CoNiTe4Au (P3m1) was studied in ML-r2SCAN, where its bulk modulus K equals 59 GPa.
Within ML-r2SCAN, Cu7Zn8Hf3La (P4/mmm) is found to have a bulk modulus K of 115 GPa.
Within ML-r2SCAN, Al8Si15Sc9 (P-4m2) is found to have a bulk modulus K of 99 GPa.
Within ML-r2SCAN, CrSi2N4 (Fd-3m) is found to have a bulk modulus K of 296 GPa.
Within ML-r²SCAN+U, NdV5O12 (C2/m) is found to have a bulk modulus K of 97 GPa.
Within ML-r2SCAN, Ni3Ti (Pmmn) is found to have a bulk modulus K of 214 GPa.
Within ML-r²SCAN+rVV10, BiLa3Cs4S8 (R-3m) is found to have a bulk modulus K of 41.6 GPa.
Ga2CoCuRh4 (P4/mmm) was studied in ML-r2SCAN, where its bulk modulus K equals 218 GPa.
NiSr4O5 (P-3m1) was studied in ML-r²SCAN+U, where its bulk modulus K equals 100 GPa.
Tm3N2 (P-3m1) was studied in ML-r²SCAN+rVV10, where its bulk modulus K equals 120 GPa.
Ag3Zn8AlTiBa3 (P4/mmm) was studied in ML-r2SCAN, where its bulk modulus K equals 50.3 GPa.
HfW2Mn9 (R-3m) was studied in ML-r2SCAN, where its bulk modulus K equals 108 GPa.